Surrogate-model predictions

compound	method	remark	ideal work of separation [J/m2]
GdFeO3-type SrRuO3(010) deposited on monoclinic NbSb2(001)	ML-predicted r²SCAN+rVV10	-	3.52
body-centered cubic V(110) deposited on tetragonal MoO2(100)	ML-predicted r²SCAN+rVV10	-	4.53
monoclinic NbSe3(001) deposited on cubic HgF2(110)	ML-predicted r²SCAN+rVV10	this method failed a lab check: work of separation	1.01
β-Co(110) deposited on zircon-type ZrSiO4(100)	ML-predicted r²SCAN+rVV10	this method failed a lab check: work of separation	1
face-centered cubic Al(111) deposited on cubic Co3O4(111)	ML-predicted r²SCAN+rVV10	this method failed a lab check: work of separation	3.79
hexagonal AuSn(0001) deposited on tetragonal TaO2(100)	ML-predicted r²SCAN+rVV10	-	0.95
Sr(111)/Ta2C(0001) stack	ML-predicted r²SCAN+rVV10	this method has passed no lab check, and failed one on pairs that react	2.04
cubic Nb3Al2C(100) deposited on hexagonal Cr2AlC(0001)	ML-predicted r²SCAN+rVV10	-	4.44
Pbam Ru5Si3(110) on P63/mcm Zr5Si3(10-10)	ML-predicted r²SCAN+rVV10	-	4.54
Al(001)/NiGe(111) stack	ML-predicted r²SCAN+rVV10	this method has passed no lab check, and failed one on pairs that react	2.14
tetragonal TaRu(101) deposited on Mn5Si3-type Ti5Si3(0001)	ML-predicted r²SCAN+rVV10	-	4.1
cubic V3Ge(100) deposited on 3C-Ag(111)	ML-predicted r²SCAN+rVV10	-	2.25
body-centered cubic Li(110) deposited on orthorhombic NbB(111)	ML-predicted r²SCAN+rVV10	-	2.22
cubic Ca3SnO(100) deposited on tetragonal HgCdTe2(001) [zincblende (100)]	ML-predicted r²SCAN+rVV10	-	1.09
FeB-type TiB(210) deposited on cubic YZn(110)	ML-predicted r²SCAN+rVV10	-	2.74
tetragonal InGaP2(112) [zincblende (110)] deposited on cubic Tl2PtCl6(110)	ML-predicted r²SCAN+rVV10	-	0.38